Estimated by a model fitted to DFT

Q: What does surrogate r2SCAN+rVV10 give for Fm-3m NdS(100) on Fm-3m PbTe(100) (remark: this method failed a lab check: work of separation)?
A: The ideal work of separation (W_sep) is 0.7 J/m2.

Q: What does surrogate r2SCAN+rVV10 give for AgMg(110) on a NaTaO₃(010) substrate (remark: this method failed a lab check: a work of adhesion's change between two substrates)?
A: The separation work is 0.7 J/m2.

Q: What does surrogate r2SCAN+rVV10 give for MoP(0001)/IrF₃(011̄2) (remark: this method failed a lab check: work of separation)?
A: The ideal work of separation (W_sep) is 3 J/m2.

Q: What does surrogate r2SCAN+rVV10 give for Bi₂Ru₂O₇(111)/hexagonal C(0001)?
A: The ideal work of separation (W_sep) is 0.5 J/m2.

Q: What does surrogate r2SCAN+rVV10 give for PdCoO₂(011̄5)/RbHoS₂(0001) (remark: this method failed a lab check: work of separation)?
A: The ideal work of separation (W_sep) is 0.7 J/m2.

Q: What does surrogate r2SCAN+rVV10 give for Ce(111) on NbC(001) (rock salt structure) (remark: this method has passed no lab check, and failed one on pairs that react)?
A: The separation work is 2.5 J/m2.

Q: What does surrogate r2SCAN+rVV10 give for TaNi₂(110)/CaWO₄(001) (remark: this method failed a lab check: work of separation)?
A: The ideal work of separation (W_sep) is 1.8 J/m2.

Task: estimate the surrogate r2SCAN+rVV10 result for I4/mmm Pt2Si(100) on R3m NiS(10-11).
Answer: ideal work of separation (W_sep) 1.7 J/m2